Estimates from a network trained on simulations for materials that may not exist (not calculations):

Calculations on CaB3HN4 in P4_332 with ML-r²SCAN (remark: without LO-TO splitting) yield a highest Γ-point phonon frequency of 2654 1/cm.